Estimated by a model fitted to DFT

estimated r2SCAN+rVV10 run on fcc Pt(110) on orthorhombic La2TiO5(100) (remark: this method failed a lab check: work of separation) finished: work of interfacial separation = 1.93 J/m^2
estimated r2SCAN+rVV10 run on fluorite ThO2(111) on orthorhombic Ca3SiO(110) finished: work of interfacial separation = 0.73 J/m^2
estimated r2SCAN+rVV10 run on fcc Pd(110) on hexagonal CdS(0001)A (remark: this method failed a lab check: work of separation) finished: work of interfacial separation = 1.97 J/m^2
estimated r2SCAN+rVV10 run on orthorhombic Zr3AlN(001) on cubic CdS(110) (remark: this method failed a lab check: work of separation) finished: work of interfacial separation = 2.05 J/m^2
estimated r2SCAN+rVV10 run on tetragonal Sn(100) on fcc Rh(100) finished: work of interfacial separation = 3.58 J/m^2
estimated r2SCAN+rVV10 run on CuPd(110) on Mo2N(101) (anti-anatase structure) (remark: this method has passed no lab check, and failed one on pairs that react) finished: work of separation (WoS) = 3.24 J/m^2
estimated r2SCAN+rVV10 run on cubic PbSe(110) on orthorhombic AlTaO4(010) finished: work of interfacial separation = 0.59 J/m^2
estimated r2SCAN+rVV10 run on tetragonal Sn(110) on δ-Ni2Si(100) finished: work of interfacial separation = 2.73 J/m^2
estimated r2SCAN+rVV10 run on L21 Co2FeAl(100) on α-Pt2Si(100) finished: work of interfacial separation = 3.67 J/m^2
estimated r2SCAN+rVV10 run on rhombohedral Pt2Te3(0001) on cubic LaPb3(111) finished: work of interfacial separation = 0.81 J/m^2
estimated r2SCAN+rVV10 run on hexagonal Nb4AlC3(0001) on antiperovskite Sr3BiN(110) (remark: this method failed a lab check: work of separation) finished: work of interfacial separation = 1.12 J/m^2
estimated r2SCAN+rVV10 run on tetragonal TiGa3(101) on cubic Rb2PbCl6(111) (remark: this method failed a lab check: work of separation) finished: work of interfacial separation = 1.97 J/m^2
estimated r2SCAN+rVV10 run on fcc Th(111) on hexagonal WB2(0001) finished: work of interfacial separation = 3.84 J/m^2
estimated r2SCAN+rVV10 run on orthorhombic Hf3AlN(010) on α-Pt2Si(112) finished: work of interfacial separation = 4.49 J/m^2
estimated r2SCAN+rVV10 run on Pm-3m RuAl(100) on Pnma ThSe2(101) (remark: this method failed a lab check: work of separation) finished: work of interfacial separation = 2.85 J/m^2
estimated r2SCAN+rVV10 run on rhombohedral Y2C(10-14) on tetragonal CuAl2(211) finished: work of interfacial separation = 2.51 J/m^2